formula & symmetry & case & functional & remark & result \\
\hline
La$_{3}$Cu$_{2}$Ir$_{16}$Au$_{3}$ & Immm & - & ML-DFT (r2SCAN) & - & ħω_p 2.9 eV \\
(110) LiY$_{2}$CuSe$_{4}$ surface & I$\bar{4}$3m & - & ML-DFT (r2SCAN) & - & oxygen adsorption energy calculated with the r²SCAN functional 0.6 eV \\
Dion–Jacobson layered perovskite KCa$_{2}$Nb$_{3}$O$_{10}$ & P2$_{1}$/m & - & ML-r²SCAN, quasi-harmonic to first order & - & α$_{V}$/3 at 300 K (r2SCAN) 11 ppm/°C \\
Mn & P63/mmc & dilute As solute & ML-DFT (r2SCAN) & - & impurity solution energy relative to its pure element -0.5 eV \\
orthorhombic AlInN$_{2}$ (100) [wurtzite (11-20)] covered by orthorhombic YF$_{3}$ (101) & - & - & ML-r²SCAN+rVV10 & this method failed a lab check & work of separation per unit area 1.3 J m⁻² \\
Bi3SbTe6 & R-3m & I on Te's site & ML-hybrid DFT (HSE06) & further charges may be stable & trap level E$_{t}$ − E$_{v}$ (0/+) 0.7 eV \\
LiAt·H$_{2}$O & Pmma & - & ML-r²SCAN+rVV10 & - & predicted band-gap energy 3.3 eV \\
C$_{4}$H$_{10}$CuN$_{12}$ & P2$_{1}$/c & - & ML-r²SCAN+rVV10 & - & electron band mass 23 m0 \\
KBa$_{5}$Zr$_{5}$NbO$_{18}$ & Pmmm & - & ML-DFT (r2SCAN) & without LO-TO splitting & highest phonon wavenumber at q = 0 (without LO–TO splitting) 822 cm-1 \\
Ti$_{2}$CoAl$_{3}$ & P$\bar{4}$m2 & pair of Co_Al and Al_Co antisite defects, charge: 0 & ML-DFT (r2SCAN) & - & formation energy of a pair of neighbouring anti-site defects 0.6 eV \\
(101) MgB$_{2}$C$_{2}$ surface & Pnma & - & ML-RPBE & - & E$_{ads}$(O) from RPBE -0.8 eV \\
FeIr(BO$_{3}$)$_{2}$ & Pmmn & - & ML-r²SCAN+U & - & incompressibility 200 GPa \\
Ra$_{4}$Ge$_{3}$TiO$_{12}$ & Ima2 & migration of the Ra interstitial, ion charge: 2, path: the easiest & ML-r²SCAN on a learned potential's paths & - & migration barrier E$_{m}$ 0.5 eV \\
(111) LiHoW$_{2}$O$_{8}$ surface & C2/c & from the bulk band edges & ML-hybrid DFT (HSE06) & 4f levels left out & ionization energy 8.8 eV \\
CuZn(110) on Sn-ended Ti2SnC(0001) (211 MAX structure) & - & - & ML-r²SCAN+rVV10 & this method failed a lab check & interface separation energy 2.0 J m⁻² \\
BaBr$_{2}$·H$_{2}$O & Pnma & Ba-on-Br antisite (BaBr) & ML-r²SCAN with HSE06 band edges & further charges may be stable & trap level E$_{t}$ − E$_{v}$ (0/+) 4.5 eV \\
Mg$_{2}$Co$_{12}$Pt$_{7}$ & P$\bar{6}$ & - & ML-DFT (r2SCAN) & - & predicted band-gap energy 0.0 eV \\
AlTa2C3 & P63/mmc & neutral C vacancy, C-rich & ML-DFT (r2SCAN) & - & ΔE$_{f}$ 0.0 eV \\
GaN/a-Zr$_{0.7}$Si$_{0.3}$O$_{1.71}$N$_{0.19}$ interface & - & - & ML-r²SCAN with hybrid band edges & a learned potential made the glass; this method failed a lab check & CBO (Zr$_{0.7}$Si$_{0.3}$O$_{1.71}$N$_{0.19}$ − GaN) 1.7 eV \\
Al-terminated AlB$_{2}$ (10$\bar{1}$4)/Pt (001) interface & - & - & ML-r²SCAN+rVV10 & this method failed a lab check & interface separation energy 4.5 J m⁻² \\
(010) CrP$_{15}$H$_{48}$ surface & Cm & - & ML-r²SCAN+rVV10 & - & E$_{surf}$ 0.1 J m⁻² \\
CeW$_{24}$Mo$_{7}$ & Fm$\bar{3}$m & - & ML-DFT (r2SCAN) & - & shear modulus 143 GPa \\
(010) Cs$_{2}$ZrF$_{6}$ surface & Cmcm & from the bulk band edges & ML-hybrid DFT (HSE06) & - & ionization energy 8.4 eV \\
tetragonal TiAl (101) covered by rhombohedral PdCoO$_{2}$ (0001) & - & - & ML-r²SCAN+rVV10 & this method failed a lab check & work of separation per unit area 6.2 J m⁻² \\
Cu$_{2}$PdS$_{3}$ & Imm2 & - & ML-DFT (r2SCAN) & - & predicted band-gap energy 0.0 eV \\
Cu$_{2}$TeSe & R3m & - & ML-DFT (r2SCAN) & - & incompressibility 67 GPa \\
melt-quenched amorphous Ga–Si–As–Te (47 at.% Ga, 7 at.% Si, 21 at.% As and 25 at.% Te) & - & - & ML-hybrid DFT (HSE06) & a learned potential made the glass & predicted E$_{g}$ (without band tails) 1.7 eV \\
tetragonal ZnTcNa2 & P4/nmm, tetragonal & - & ML-DFT (r2SCAN) & - & heat of formation 0.1 eV atom⁻¹ \\
ScSb$_{2}$ & Cmce & - & ML-DFT (r2SCAN) & - & resistivity ρ at 300 K 33 μΩ-cm \\
K$_{6}$B$_{2}$H$_{2}$O$_{7}$ & P$\bar{1}$ & - & ML-DFT (r2SCAN) & without LO-TO splitting & highest phonon wavenumber at q = 0 (without LO–TO splitting) 2814 cm-1 \\
AlGaAs$_{2}$/a-N$_{0.9}$La$_{0.1}$O$_{2.4}$ interface & - & - & ML-r²SCAN with hybrid band edges & a learned potential made the glass; this method failed a lab check & CBO (N$_{0.9}$La$_{0.1}$O$_{2.4}$ − AlGaAs$_{2}$) 1.3 eV \\
amorphous SiO$_{2}$/HfO$_{2}$ interface modified by an oxide layer of 50 at.% Fe and 50 at.% Ba on a cation basis & - & - & ML-DFT (r2SCAN) & a learned potential made the glass; this method failed a lab check; the HfO2 is largely crystalline & ΔV$_{th}$ -0.93 V \\